Machine-learning estimates, not calculations

compound; method; remark; ideal work of separation (W_sep) [J m-2]
tetragonal SrGa4(103) on cubic Bi4Si3O12(110); ML-predicted r²SCAN+rVV10; this method failed a lab check: work of separation; 0.95
P63/mmc Ti(10-11) on Fm-3m NbC(100); ML-predicted r²SCAN+rVV10; -; 3.72